Estimates, from a fitted model

Columns: ML-estimated Young's modulus [gigapascals]; ML-estimated characteristic Debye temperature [K]; ML-estimated thermal conductivity [W/(cm K)]; ML-estimated isotropic shear modulus [GPa]; ML-estimated polycrystalline bulk modulus [gigapascals]
Ga2.88Ge0.12Fe (space group P42/mnm), 170, 405, 0.0302, 69, 100
Ag2Se0.08S0.92, 27, 146, 0.00278, 10, 59
Pb4Ni3, 80, 185, 0.189, 29, 77
GaClO, 53, 280, 0.064, 21, 31.6
ErSbO4, 180, 421, 0.056, 71, 165
GaNO2Se, 52, 269, 0.0310, 20, 37.2
Se4O9, 31, 222, 0.0226, 12, 24.9
Xe0.9Te0.1, 6.6, 74.7, 0.0116, 2.6, 5.6